Estimated by a model fitted to DFT

With surrogate r²SCAN+rVV10, we obtain for P63/mmc Ti(0001) on Im-3m Li(111) a work of separation of 1.9 J/m². Calculations on Cmmm Ta5B6(010) on I4/mmm TiAl3(112) with surrogate r²SCAN+rVV10 yield a work of separation of 5.12 J/m². With surrogate r²SCAN+rVV10, we obtain for Pm-3m BaMoO3(100) covered by Fd-3m SrPd2(111) a work of separation of 1.66 J/m². With surrogate r²SCAN+rVV10, we obtain for I4/m Nb5Te4(110) covered by Immm V3B4(001) a work of separation of 2.37 J/m². With surrogate r²SCAN+rVV10, we obtain for Pm-3m TiRu(111) on Pm-3m LiTl(111) a work of separation of 2.73 J/m². Calculations on Fm-3m NaI(100) on Pnnm PtO2(110) with surrogate r²SCAN+rVV10 yield a work of separation of 0.79 J/m². Calculations on F-43m CdS(110) covered by P-3m1 CaMg2Bi2(0001) with surrogate r²SCAN+rVV10 yield a work of separation of 0.87 J/m². With surrogate r²SCAN+rVV10, we obtain for P-3m1 MgAl2C2(10-11) covered by R-3m RbHoSe2(10-11) a work of separation of 0.51 J/m². Calculations on C2/c Cu6Sn5(110) covered by Pm-3m LuPd(110) with surrogate r²SCAN+rVV10 yield a work of separation of 2.49 J/m². With surrogate r²SCAN+rVV10, we obtain for Fm-3m NiSi2(110) covered by Pm-3m TiRu(100) a work of separation of 4.28 J/m². Calculations on R-3m MgAl2Se4(0001) covered by P63/mmc YCuO2(10-10) with surrogate r²SCAN+rVV10 yield a work of separation of 0.34 J/m². Calculations on I-42m Cu2CdSnTe4(001) covered by Pm-3m SrTiO3(100) with surrogate r²SCAN+rVV10 yield a work of separation of 0.62 J/m². With surrogate r²SCAN+rVV10, we obtain for Al3Sc(111) on Nb-ended NbB2(0001) (aluminium diboride structure) (remark: this method has passed no lab check, and failed one on pairs that react) a work of separation of 4.02 J/m². Calculations on I41/amd YSi2(001) on P6222 NbSi2(0001) with surrogate r²SCAN+rVV10 yield a work of separation of 2.62 J/m². Calculations on P3221 SiO2(10-11) covered by P63/mmc Cr2AlC(0001) with surrogate r²SCAN+rVV10 (remark: this method failed a lab check: work of separation) yield a work of separation of 2.67 J/m². Calculations on P4/nmm Bi2OS2(001) on F-43m TiCoSb(100) with surrogate r²SCAN+rVV10 yield a work of separation of 2.1 J/m². Calculations on I41md NbAs(001) covered by Fd-3m YNi2(110) with surrogate r²SCAN+rVV10 yield a work of separation of 4.32 J/m². With surrogate r²SCAN+rVV10, we obtain for I-43m Li3NbO4(100) covered by P63/mmc SrAgP(10-10) a work of separation of 0.52 J/m². Calculations on P3221 SiO2(01-11) on I-42d AgInSe2(110) with surrogate r²SCAN+rVV10 yield a work of separation of 0.87 J/m². With surrogate r²SCAN+rVV10, we obtain for R-3c Al2O3(01-12) covered by P212121 ZnO2H2(101) a work of separation of 1.45 J/m². With surrogate r²SCAN+rVV10, we obtain for P42/nmc Zn3P2(001) covered by P42/n Zr3Ge(100) (remark: this method failed a lab check: work of separation) a work of separation of 2.78 J/m². Calculations on Al(001) on LaScO3(010) (orthorhombic perovskite structure) with surrogate r²SCAN+rVV10 (remark: this method failed a lab check: a work of adhesion's change between two substrates) yield a work of separation of 1.65 J/m². Calculations on F-43m CuI(110) covered by Pnma SnSe(100) with surrogate r²SCAN+rVV10 yield a work of separation of 0.24 J/m². With surrogate r²SCAN+rVV10, we obtain for Ia-3 La2O3(110) covered by Cmcm Sr2Ta2O7(010) a work of separation of 1.59 J/m².